ML estimates

Task: estimate the ML-r2SCAN result for PbAlF$_5$ in P2$_1$2$_1$2$_1$.
Answer: ε$_∞$ (r2SCAN) 2.62

Q: What does ML-r2SCAN give for SrLi$_2$CuTcSeI$_7$ in P2$_1$?
A: The ε$_∞$ (r2SCAN) is 5.68.

Task: estimate the ML-r²SCANh result for cadmium gallium sulfide (CdGa$_2$S$_4$) in I$\bar{4}$.
Answer: optical permittivity ε$_{opt}$ 5.10

Q: What does ML-HSE06 give for La2CuZrO6 in P21/c?
A: The optical permittivity ε$_{opt}$ is 4.54.

Task: estimate the ML-r²SCAN0 result for TlAlSi3O8 in C2/m.
Answer: optical permittivity ε$_{opt}$ 2.55

Task: estimate the ML-PBEsol+U result for BaPbMnF$_6$ in P$\bar{1}$.
Answer: optical permittivity ε$_{opt}$ 2.88

Q: What does ML-r2SCAN give for BaHf$_2$TiV$_2$O$_{12}$ in P2$_1$?
A: The optical permittivity ε$_{opt}$ is 4.27.

Q: What does ML-HSEsol give for IrPTe in R$\bar{3}$?
A: The optical permittivity ε$_{opt}$ is 15.1.

Q: What does ML-HSE06 give for LiZn$_2$CoMn$_2$O$_8$ in P4$_3$2$_1$2?
A: The optical permittivity ε$_{opt}$ is 5.09.

Q: What does ML-r²SCAN+U+rVV10 and HSE06 give for Sn$_3$(MnO$_4$)$_2$·8H$_2$O in C2/m?
A: The optical permittivity ε$_{opt}$ is 2.85.

Q: What does ML-HSE06 give for SrCdCl$_4$ in Pbcn?
A: The optical permittivity ε$_{opt}$ is 2.98.

Q: What does ML-B3LYP give for magnesium orthotellurate (Mg$_3$TeO$_6$) in Pna2$_1$?
A: The optical permittivity ε$_{opt}$ is 3.04.

Q: What does ML-HSE06 give for K$_3$Li$_3$Ca$_8$As$_2$S$_8$ in C2/m?
A: The optical permittivity ε$_{opt}$ is 4.74.

Task: estimate the ML-HSE06 result for Cu$_2$InBSe$_4$ in I$\bar{4}$.
Answer: optical permittivity ε$_{opt}$ 7.86

Task: estimate the ML-r2SCAN result for Mg$_{23}$Be$_8$SnS$_{32}$ in P$\bar{4}$2m.
Answer: ε$_∞$ (r2SCAN) 4.30

Task: estimate the ML-HSE06 result for holmium orthoarsenate (HoAsO$_4$) in I4$_1$/amd.
Answer: optical permittivity ε$_{opt}$ 3.21